Rough figures, taken from calculations and perturbed at random.

System: Be incorporated on Al or Ga sites at the Al$_{0.5}$Ga$_{0.5}$As/GaAs(001) heterojunction interface (at a coverage of 1.56 × 10¹⁴ atoms cm⁻²); functional: approximate DFT-HSE06; energy to transfer the dopant from the Al$_{0.5}$Ga$_{0.5}$As interior to the interface: -0.18 eV.
The segregation energy from bulk Si obtained with approximate DFT-HSE06 for substitutional Ga on Ge or Si sites at the Si$_{0.75}$Ge$_{0.25}$/Si(001) interface (at a coverage of 1.69 × 10¹⁴ atoms cm⁻²) (remark: the alloy is an ordered stand-in) is -0.12 eV.
Note that the approximate DFT-r2SCAN energy to transfer the dopant from the InP interior to the interface for O incorporated on As or P sites at the In$_{0.5}$Ga$_{0.5}$As/InP(001) heterojunction interface (at a coverage of 1.43 × 10¹⁴ atoms cm⁻²) is -0.06 eV.
Here the energy to transfer the dopant from the In$_{0.25}$Ga$_{0.75}$As interior to the interface for Sb in place of As at the interface of In0.25Ga0.75As on GaAs(001) (1.56×10¹⁴ per cm²) is given by approximate DFT-HSE06 as -0.01 eV.
Note on interfacial Cu_i in Si$_{0.5}$Ge$_{0.5}$/Si(111) (at a coverage of 1.95 × 10¹⁴ atoms cm⁻²) (remark: another sort of site lies lower; the alloy is an ordered stand-in): segregation energy from bulk Si with approximate DFT-r2SCAN is about -0.01 eV.
In the case of interstitial fluorine at the interface of germanium grown on (001)-oriented silicon (at a coverage of 0.84 × 10¹⁴ atoms cm⁻²), the segregation energy from bulk Si from approximate DFT-r2SCAN is about -0.32 eV.
Using approximate DFT-HSE06, we find that the segregation energy from bulk Si for Se in place of Ge or Si at the interface of Ge on Si(001) (1.69×10¹⁴ per cm²) is about 0.00 eV.
Approximate DFT-r2SCAN puts the energy to transfer the dopant from the In$_{0.5}$Al$_{0.5}$As interior to the interface for Sb replacing As at the interface between In$_{0.5}$Al$_{0.5}$As and the In$_{0.5}$Ga$_{0.5}$As(001) substrate (at a coverage of 1.44 × 10¹⁴ atoms cm⁻²) at about -0.13 eV.
The segregation energy from bulk Si that approximate DFT-r2SCAN assigns to Be in place of Ge or Si at the interface of Si0.5Ge0.5 on Si(001) (0.84×10¹⁴ per cm²) (remark: the alloy is an ordered stand-in) is -0.55 eV.
Based on approximate DFT-r2SCAN, the energy to transfer the dopant from the Si$_{0.75}$Ge$_{0.25}$ interior to the interface for Cu as an interstitial at the interface of Si0.75Ge0.25 on Si(110) (1.19×10¹⁴ per cm²) (remark: the alloy is an ordered stand-in) is estimated at about -0.02 eV.
What does approximate DFT-r2SCAN give for the energy to transfer the dopant from the InP interior to the interface of N in place of As or P at the interface of In0.5Ga0.5As on InP(001) (0.72×10¹⁴ per cm²)? about 0.03 eV.
